{"compound": "TaPt4", "space_group": "Immm", "method": "ML-r2SCAN meta-GGA", "negative of the ratio of the real to the imaginary part of the permittivity at 633 nm": 0.00}
{"compound": "cubic ZrB12", "space_group": "Fm-3m, no. 225", "method": "ML-r2SCAN meta-GGA", "bare intraband plasma frequency ħω_p [eV]": 6.22}